Surrogate-model predictions

Within ML-predicted HSE, Sc_Si–N_i in 4H-silicon carbide (remark: shallow levels aren't counted) is found to have a (0/-1) thermodynamic transition level above the valence band edge of 1.58 eV.